Rough figures, taken from calculations and perturbed at random

{"compound": "polar orthorhombic HfO2", "system": "Si on Hf's site", "method": "approximate HSE06", "location of ε(-1/-2) above the valence band edge [eV]": 5.19}
{"compound": "θ-Al2O3", "system": "vacancy on the Al sublattice paired with the O vacancy at nearest-neighbour distance", "method": "approximate HSE06", "remark": "v_Al(-3) may not be converged", "binding energy (positive if they attract) (v_Al(-3) + v_O(+2) → v_Al–v_O(-1)) [eV]": 4.52}